# Learned estimates of DFT results for materials that may not exist (not simulated directly)

Calculations on Cu2Pt4In3Ga3O12 (C2/m) with ML-hybrid DFT (HSE06) yield an estimated band gap Eg of 0.91 eV.
Calculations on the NbAl₃/ZnS(110) metal-semiconductor junction with ML-r2SCAN with HSE06 band edges (remark: this method failed a lab check) yield an electron Schottky barrier of 1.09 eV.
With ML-hybrid DFT (HSE06), we obtain for N_S in Ga₄LaNaS₈ (Fddd, no. 70) (remark: further charges may be stable) an acceptor level (0/-) above Ev of 0.94 eV.
Calculations on Mo₄Ra₃Ba₃O₁₈ (C2, no. 5) with ML-DFT (r2SCAN) yield a mh* of 10.7 mₑ.
Calculations on Cl_S in Al₂Te₂S (Imm2, no. 44) with ML-hybrid DFT (HSE06) (remark: further charges may be stable) yield a donor level (+/0) above Ev of 2.07 eV.
Calculations on nitrogen vacancy migration in AuTaTiN (R3̄m, no. 166) (path: the easiest) with ML-r2SCAN on a learned potential's paths yield a migration energy barrier of 2.68 eV.
Calculations on ScNdLaCsS₅ (Pnma, no. 62) (300 K) with ML-DFT (r2SCAN) yield a lattice thermal conductivity without isotope scattering of 1.51 W m⁻¹ K⁻¹.
With ML-DFT (r2SCAN), we obtain for Sc₆NiMgO₁₂ (R3̄, no. 148) (temperature: 300) an average lattice thermal conductivity κL at 300 K without isotope scattering (Boltzmann transport equation, r2SCAN) of 15.0 W m⁻¹ K⁻¹.
Calculations on Ni on Sn's site in Sr2SnO4 (I4/mmm) (in the growth that favours it most) with ML-r2SCAN with HSE06 band edges (remark: further charges may be stable) yield an energy of defect formation with the Fermi level at the gap centre of 0.13 eV.
With ML-r2SCAN+rVV10, we obtain for a film of P4/nmm LaOF(001) on F4̄3m CdTe(100) (remark: this method failed a lab check) an ideal work of separation of 0.59 J m⁻².
Calculations on Nᵢ in bismuth nitride (P6₃mc, no. 186) (Δμ at the growth limit of lowest defect ΔHf) with ML-r2SCAN with HSE06 band edges (remark: further charges may be stable) yield an energy of defect formation with the Fermi level at the gap centre of 2.47 eV.
With ML-r2SCAN+rVV10 with HSE06 band edges, we obtain for N on Se's site in Ba2Se3 (Cmc21) (remark: further charges may be stable) an acceptor level (0/-) above Ev of 1.40 eV.